Estimates from a network trained on simulations for known or invented materials.

Gd2AlTlV4O16 (C2/m), temperature: 300 by ML-DFT-r2SCAN -> average LTC at 300 K excluding isotope scattering, from r2SCAN Boltzmann transport calculations 2.18 W/m-K
Ag2CuPtO4 (P2/m), absolute temperature 300 K by ML-DFT-r2SCAN -> lattice contribution to thermal conductivity in the isotopically pure limit 14.3 W/m-K
BaGd2Cr2O7 (I4/mmm), absolute temperature 300 K by ML-r2SCAN+U -> lattice contribution to thermal conductivity in the isotopically pure limit 6.3 W/m-K
Ba2LuO5 (P2/c) by ML-DFT-r2SCAN -> average LTC at 300 K excluding isotope scattering, from r2SCAN Boltzmann transport calculations 1.92 W/m-K